Estimates, from a fitted model

# ML-estimated longitudinal sound velocity [km/s]; ML-estimated Debye temperature θ_D [K]; ML-estimated enthalpy of formation [eV/atom]; ML-estimated volume per atom [Å³ per atom]; ML-estimated fusion temperature [K]
SeRhI: 3.03 182 -0.40 24.8 1103
Pd2TmLi2: 3.59 218 -0.59 17.02 1094